F$_2$OPr$_2$Se (space group No. 166) by ML-DFT (r2SCAN) → ε$_{inf}$ 4.5
molybdenum tungsten oxide MoWO$_6$ (space group No. 161) by ML-hybrid DFT (HSE06) → ε$_{inf}$ 5.1
FeO$_6$PdPtTi (space group No. 66) by ML-r2SCAN+U and HSE06 → ε$_{inf}$ 7.5
TmAgTe2 (space group P2_12_12_1) by ML-hybrid DFT (HSE06) → ε$_{inf}$ 9